Approximate values from a learned model:

With ML-r2SCAN+U shifted to the HSE06 gap, we obtain for BaGa3O(PO4)3 in P2 a refractive index at a wavelength of 589 nm of 1.60. With ML-r2SCAN shifted to the HSE06 gap, we obtain for CsSc(NH2)4 in C2/c a refractive index at a wavelength of 589 nm of 1.71. Calculations on Sb2Te2S in R3m with ML-r2SCAN+rVV10 shifted to the HSE06 gap yield a refractive index at a wavelength of 589 nm of 5.85. Calculations on Ta3I7Cl in Cm with ML-r2SCAN+rVV10 shifted to the HSE06 gap yield a refractive index at a wavelength of 589 nm of 2.72. Calculations on Ba2Mn4In3F24 in P4/mmm with ML-r2SCAN+U shifted to the HSE06 gap yield a refractive index at a wavelength of 589 nm of 1.55. Calculations on CsK2YIn2Te6 in Pc with ML-r2SCAN+rVV10 shifted to the HSE06 gap yield a refractive index at a wavelength of 589 nm of 2.80. With ML-r2SCAN+U shifted to the HSE06 gap, we obtain for Rb2TiO3 in Cmcm a refractive index at a wavelength of 589 nm of 1.82. Calculations on Rb3NaMg3H10 in Pmn21 with ML-r2SCAN+rVV10 shifted to the HSE06 gap yield a refractive index at a wavelength of 589 nm of 1.79. With ML-r2SCAN+U shifted to the HSE06 gap, we obtain for Fr3CoF6 in Fm-3m a refractive index at a wavelength of 589 nm of 1.59. With ML-r2SCAN shifted to the HSE06 gap, we obtain for Li2CuPtF8 in I-4 a refractive index at a wavelength of 589 nm of 1.62. Calculations on Na2LaYS4 in P2/m with ML-r2SCAN shifted to the HSE06 gap yield a refractive index at a wavelength of 589 nm of 2.31. Calculations on Fr3SrCd2Br9 in P63mc with ML-r2SCAN+rVV10 shifted to the HSE06 gap yield a refractive index at a wavelength of 589 nm of 1.87. Calculations on C8H24La2O20P4 in P-1 with ML-r2SCAN+rVV10 shifted to the HSE06 gap yield a refractive index at a wavelength of 589 nm of 1.64. Calculations on NaCaTiTaO6 in Pc with ML-r2SCAN shifted to the HSE06 gap yield a refractive index at a wavelength of 589 nm of 2.21. Calculations on Tl2Te3 in Pnma with an ML model of an independent-particle absorption spectrum (r2SCAN+rVV10, shifted to HSE06's gap) yield a refractive index at a wavelength of 589 nm of 4.88. With ML-r2SCAN+rVV10 shifted to the HSE06 gap, we obtain for Cs3Nb2AsSe11 in Cc a refractive index at a wavelength of 589 nm of 3.15.